Learned estimates of DFT results for known or invented materials (not simulated directly)

We ran ML-PBEsol+U on orthorhombic Sr₉Hf₂Np₃O₁₉ (Cmcm, #63) and found that its electronic permittivity is 4.2. When tetragonal Ca₃MgTe₄ (P4/mmm, #123) is calculated with ML-r2SCAN, the electronic permittivity is 6.4. When orthorhombic ThMg₂V₂NiSe₂O₁₅ (P2₁2₁2₁, #19) is calculated with ML-r2SCAN+U and HSE06, the electronic permittivity is 3.7. We ran ML-r2SCANh on monoclinic Sr₂BiTaO₆ (P2₁/c, #14) and found that its electronic permittivity is 4.7. We ran ML-HSE06 on Rb6Th9Cu3Ge5Se21S6 (P21/m) and found that its electronic permittivity is 6.2. We ran ML-r2SCAN+rVV10 and HSE06 on C10H4N2S2 (P-1) and found that its electronic permittivity is 3.8. When triclinic K₄Lu₄MnCo₃S₁₂ (P1, #1) is calculated with ML-r2SCAN and r2SCAN+rVV10, the electronic permittivity is 6.5. We ran ML-HSE06 on tetragonal Ca₄Ti₃O₁₀ (I4/mmm, #139) and found that its electronic permittivity is 4.6. We ran ML-r2SCANh on orthorhombic Ca₄HoGa₃FeB₃O₁₆ (Ccc2, #37) and found that its electronic permittivity is 3.4. We ran ML-r2SCAN on cubic Mn₃Zn₁₂FeS₁₆ (I4̄3m, #217) and found that its electronic permittivity by r2SCAN is 5.8. We ran ML-r2SCAN on monoclinic VSbO₅ (Cc, #9) and found that its electronic permittivity by r2SCAN is 4.2. When tetragonal Mg₂CdF₆ (P4₂/mnm, #136) is calculated with ML-HSE06, the electronic permittivity is 2.1.